Estimates for ideal, clean interfaces

[surrogate r2SCAN+rVV10] Cmcm YGe3(001) on P63/mmc NiAs(10-11): ideal work of separation = 2.11 J/m^2
[surrogate r2SCAN+rVV10] Y5Ge3(10-10) on a TaB2(10-11) substrate: ideal work of separation = 3.02 J/m^2